Learned estimates of DFT results for materials that may not exist (not calculations):

ML-r2SCAN run on Sc2Co4WO12 in R-3, temperature: 300 finished: direction-averaged phonon thermal conductivity of the isotopically pure crystal at room temperature from the Boltzmann transport equation with r2SCAN = 18 W/mK
ML-r2SCAN+rVV10 run on Sr19Pd9N9 in C2/m finished: plasma energy ħω_p = 1.5 eV
ML-r2SCAN+rVV10 run on PbTeS3 in Pnma, (100) surface, from the bulk band edges finished: E_vac − E_VBM = 5.5 eV
ML-r2SCAN+rVV10 run on RuO3 in Pnma finished: formation enthalpy = -0.8 eV atom⁻¹
ML-r2SCAN+rVV10 run on film of W (110) on SiC (11−20) (4H type) (remark: this method failed a lab check) finished: separation work = 4.0 J m⁻²
ML-HSE06+SOC run on CdTe0.8125Se0.1875–InSb heterointerface (substrate: In0.75Ga0.25Sb(110)) (remark: this method failed a lab check) finished: barrier height for electrons going from the first layer to the second layer = -0.2 eV
ML-r2SCAN run on Ru2MgTiO6 in R3 finished: direction-averaged phonon thermal conductivity of the isotopically pure crystal at room temperature from the Boltzmann transport equation with r2SCAN = 12 W/mK
ML-HSE06 run on amorphous Se oxynitride with 20% N (remark: a learned potential made the glass) finished: predicted electronic gap counting tail states = 3.4 eV
ML-r2SCAN run on (10-10)-oriented Sr3HfPd2O9 surface in P63/mmc finished: specific surface energy = 1.4 J m⁻²
ML-r2SCAN run on largely disordered BePt on amorphous SiO2 (remark: a learned potential made the glass; this method failed a lab check) finished: effective workfunction Φ_eff = 4.4 eV
ML-DD-RSH-CAM run on CdSiAsP in Cc, Nb_Si defect (remark: further charges may be stable) finished: (+/0) thermodynamic transition level above the valence band edge = 0.5 eV
ML-r2SCAN with HSE06 band edges run on Al2MoO6 in P42/mnm, Si on Al's site (remark: further charges may be stable) finished: (+/0) thermodynamic transition level above the valence band edge = 1.7 eV
ML-r2SCAN run on crystalline NbVC2/SiO2 interface (remark: a learned potential made the glass; this method failed a lab check) finished: effective workfunction Φ_eff = 4.2 eV
ML-HSEsol run on BaBiSbTe in Cc (remark: without LO-TO splitting) finished: highest optical phonon frequency at Γ = 155 cm-1
ML-r2SCAN run on PtIr2Rb4 in Fd-3m finished: bulk modulus = 28 GPa
ML-HSE06 run on amorphous Si24.9Sc11.2O58.8N5.1 (remark: a learned potential made the glass) finished: predicted electronic gap counting tail states = 4.9 eV